Estimates, from a fitted model

Table. ML-estimated fusion temperature [K].
Tl3PS3 = 641
YPt8 = 2083
Ta11I = 2562
Pt2CoSn = 1460
PbBr = 627
SrPb0.25Ge0.75 = 1384
Ta0.1Ti0.9Ge2 = 1494
Eu2Ga2O5 = 1859
YV2 = 1509
Zr3S5 = 1835
LaO3 = 1647
Lu3Ga5O12 = 2114
Y0.15Gd0.85S1.007O0.015 = 2390
tetragonal AlH9C3 (space group P4_2/n) = 313
Zn10Fe2Pd = 1008
K3LuBr6 = 991